Machine-learning estimates, not calculations

According to ML-predicted r2SCAN+rVV10, Gd2BiO2 (103) (I4/mmm) on an AlTi4N3 (0001) (P63/mmc) substrate has a work of separation of 3.06 J m⁻².
According to ML-predicted r2SCAN+rVV10, Fm-3m RbCl(110) on Fm-3m RbBr(110) has a work of separation of 0.57 J m⁻².
At the ML-predicted r2SCAN+rVV10 level, Fm-3m CaF2(110) on R-3 SbI3(01-12) shows a work of separation of 0.26 J m⁻².
At the ML-predicted r2SCAN+rVV10 level, Fm-3m CaF2(110) on Fdd2 PdF4(110) shows a work of separation of 0.62 J m⁻².
According to ML-predicted r2SCAN+rVV10, Ir (110) (Fm-3m) on a NdSF (001) (P4/nmm) substrate (remark: this method failed a lab check: work of separation) has a work of separation of 2.18 J m⁻².
At the ML-predicted r2SCAN+rVV10 level, Ca (111)/MoB2 (10−14) (remark: this method has passed no lab check, and failed one on pairs that react) shows a work of separation of 2.51 J m⁻².
According to ML-predicted r2SCAN+rVV10, P4/nmm PaAs2(001) on F-43m ZnTe(110) (remark: this method failed a lab check: work of separation) has a work of separation of 0.38 J m⁻².
At the ML-predicted r2SCAN+rVV10 level, Pnma SrNbO3(100) on P6/mmm YB2(11-20) shows a work of separation of 2.96 J m⁻².
According to ML-predicted r2SCAN+rVV10, F-43m TbNiSb(110) on F-43m AlSb(110) has a work of separation of 1.75 J m⁻².
According to ML-predicted r2SCAN+rVV10, Hf5Si3 (0001) (P63/mcm) on a La2O2S (0001) (P-3m1) substrate (remark: this method failed a lab check: work of separation) has a work of separation of 1.81 J m⁻².
At the ML-predicted r2SCAN+rVV10 level, Co2FeAl (111) (Fm-3m) on a Nd2O2S (0001) (P-3m1) substrate (remark: this method failed a lab check: work of separation) shows a work of separation of 2.27 J m⁻².
According to ML-predicted r2SCAN+rVV10, SrMg2As2 (0001) (P-3m1) on a CdBr2 (0001) (P63mc) [4H polytype] substrate has a work of separation of 0.24 J m⁻².